Output of a DFT surrogate for real and hypothetical materials:

We ran ML-r2SCAN+rVV10 with HSE06 band edges on P-4m2 InGaP2(100) [zincblende (110)] grown on Pnna GeAsSe(001), coincidence cell 2 and found that its valence band offset ΔE_v (positive if lower in GeAsSe) is 0.8 eV.
When P63mc lead iodide (0001) [4H polytype] grown on Fm-3m lithium sulfide (110) is calculated with ML-r2SCAN+rVV10 with HSE06 band edges, the valence band offset ΔE_v (positive if lower in Li2S) is -0.6 eV.
We ran ML-r2SCAN+rVV10 with HSE06 band edges on Fm-3m strontium fluoride (111) grown on P42/mnm tin dioxide (101) and found that its valence band offset ΔE_v (positive if lower in SnO2) is -2.3 eV.
We ran ML-r2SCAN+rVV10 with HSE06 band edges on P4/nmm NdSF(001) grown on P42/mnm tin dioxide (101) (remark: 4f levels left out) and found that its valence band offset ΔE_v (positive if lower in SnO2) is 1.5 eV.